These calculated values have been blurred a little, so none is exact.

We report the approximate r2SCAN with HSE06 band edges hole barrier height for ScIn3 on 3C-SiC(110) (remark: this method failed its lab check) as about 1.29 eV.
The hole barrier height for Y3Zn on amorphous ZrO2 (remark: a learned potential made the glass; doubtful), according to approximate r2SCAN with HSE06 band edges, is about 4.6 eV.
For the hole barrier height of ZnO (0001) with an YAu overlayer (remark: this method failed its lab check), approximate r2SCAN with HSE06 band edges yields about 3.33 eV.
Checked the approximate r2SCAN with HSE06 band edges hole barrier height for β-Ga2O3 (-201) with a Sb overlayer (remark: this method failed its lab check) and got about 3.54 eV.
For InAs (110) with a HfIr3 overlayer (remark: this method failed its lab check), approximate r2SCAN with HSE06 band edges gives the hole barrier height as about 0.81 eV.
Estimated hole barrier height for a Pd2Si (11-21) contact on Ba3As2O8 (0001) (remark: this method failed a lab check: a barrier's change between two metals on one substrate) (approximate r2SCAN+rVV10 with HSE06 band edges): 4.16 eV.
Entry for Ir2Si on Si(001), with segregated Ga (remark: this method failed its lab check): approximate r2SCAN with HSE06 band edges hole barrier height = 0.5 eV.
The predicted hole barrier height for CdZnTe2 (001) with a Cr overlayer (remark: this method failed a lab check: a barrier's change between two contacts on one III–V crystal; this method failed a lab check: a barrier's change between two nitrides or other such compounds on Si or Ge), using approximate r2SCAN with HSE06 band edges, is 0.36 eV.
Entry for crystalline IrNb on amorphous HfO2 with 2 O/nm² between them (remark: a learned potential made the glass; doubtful): approximate r2SCAN with HSE06 band edges hole barrier height = about 3.52 eV.
In the approximate r2SCAN with HSE06 band edges description of CdZnTe2 (110) with a NiSi2 overlayer (remark: this method failed a lab check: a barrier's change between two contacts on one III–V crystal; this method failed a lab check: a barrier's change between two nitrides or other such compounds on Si or Ge), the hole barrier height is 0.4 eV.
For a fcc Co (111) contact on trigonal La2O3 (0001) (remark: this method failed a lab check: a barrier's change between two metals on one substrate), the hole barrier height at the approximate r2SCAN+rVV10 with HSE06 band edges level of theory is about 3.43 eV.
For reference, the approximate r2SCAN+rVV10 with HSE06 band edges hole barrier height for a K (110) contact on B4C (010) (remark: this method failed a lab check: a barrier's change between two metals on one substrate) is 1.4 eV.
Approximate r2SCAN with HSE06 band edges predicts the hole barrier height for InP (001) with a ScCu2Ga overlayer (remark: this method failed its lab check) to be 1.52 eV.
System: α-Ga2O3 (11-20) with a Ru2Si overlayer (remark: this method failed its lab check); functional: approximate r2SCAN with HSE06 band edges; hole barrier height: 3.6 eV.
The approximate r2SCAN with HSE06 band edges value of the hole barrier height for GaP (001) with a C49-TiSi2 overlayer (remark: this method failed a lab check: a barrier's change between two contacts on one III–V crystal; this method failed a lab check: a barrier's change between two nitrides or other such compounds on Si or Ge) is 0.87 eV.
Going by approximate r2SCAN with HSE06 band edges, the hole barrier height for largely disordered LuMo in contact with HfO2 (remark: a learned potential made the glass; doubtful) should be about 4.54 eV.
